Calculated results with some random noise added

- hafnium(IV) oxide (Pca2₁), Ta_Hf-N_O pair: approximate HSE06 (remark: some electrons of N_O–Ta_Hf(-5) may be the host's own; N_O–Ta_Hf(-5) may not be converged; some electrons of Ta_Hf(-4) may be the host's own) binding energy for N_O′ + Ta_Hf′′′′ ⇌ (N_O-Ta_Hf)′′′′′ (isolated defects minus complex) -0.35 eV